Predictions of a model fitted to DFT:

| Compound | Space group | System | Method | Remark | Result |
|---|---|---|---|---|---|
| Be4Sn2Te8Zn | C2/m, #12 | - | ML-r2SCAN | - | r2SCAN-calculated ε_inf 10.9 |
| La5ErAtBrO8 | Pna21 | (010) surface, from the bulk band edges | ML-HSE06 | 4f levels left out | E_vac − E_VBM 5.79 eV |
| K2Mg3SiP4 | Ibam | V on Mg's site | ML-r²SCAN with HSE06 band edges | further charges may be stable | (0/-) level relative to the valence band maximum 2.19 eV |
| Ga4MgNbO | Pmmn, #59 | - | ML-r2SCAN | - | G-modulus 60 GPa |
| BrF2Nd | R-3m, #166 | - | ML-HSE06 | 4f levels left out | predicted bandgap energy 6.19 eV |
| Fe3OPr | Pm-3m, #221 | - | ML-r2SCAN | - | Drude plasma energy ħΩ_p 3.19 eV |
| Cl4GaNa | Pnma, #62 | - | ML-r²SCAN and r²SCAN+rVV10 | - | optical permittivity ε_opt 2.57 |
| KLiTe3Zr | Cmcm, #63 | - | ML-HSE06 | - | predicted bandgap energy 0.62 eV |
| FeNb5O14 | P1, #1 | - | ML-G0W0 with spin-orbit coupling | - | predicted bandgap energy 3.15 eV |
| BaFe3Si2O8(OH) | P21/c | - | ML-r²SCAN+U | - | hole eff. mass 22.8 m_e |
| As2Rh2Zn | I4/mmm, #139 | - | ML-r2SCAN | - | Drude plasma energy ħΩ_p 4.49 eV |
| At2K4Te | I4/mmm, #139 | - | ML-r2SCAN | - | conduction-band effective mass 0.30 m_e |